Predictions of a model fitted to DFT for real and hypothetical materials (not first-principles results)

* melt-quenched amorphous In0.93Zn0.04W0.03O1.525: ML-DFT-r2SCAN (remark: a learned potential made the glass) static dielectric constant ε_0 17
* amorphous Sn63Sb31Zn6 oxide: ML-DFT-r2SCAN (remark: a learned potential made the glass) static dielectric constant ε_0 15
* melt-quenched amorphous B0.4Hf0.34Si0.15Zr0.11OxNy (N/(N+O) = 0.37): ML-DFT-r2SCAN (remark: a learned potential made the glass) static dielectric constant ε_0 13
* melt-quenched amorphous As6Ge28Se28Te38: ML-DFT-r2SCAN (remark: a learned potential made the glass) static dielectric constant ε_0 16
* melt-quenched amorphous Se44Te18Zr38: ML-DFT-r2SCAN (remark: a learned potential made the glass) static dielectric constant ε_0 22
* melt-quenched amorphous Hf49N33O18 (2.589 g/cc): ML-DFT-r2SCAN (remark: a learned potential made the glass) static dielectric constant ε_0 20
* melt-quenched amorphous Si0.67Na0.26La0.07O1.575: ML-DFT-r2SCAN (remark: a learned potential made the glass) static dielectric constant ε_0 6.2
* melt-quenched amorphous AlTiMgOx (Al:Ti:Mg = 67:25:8): ML-DFT-r2SCAN (remark: a learned potential made the glass) static dielectric constant ε_0 12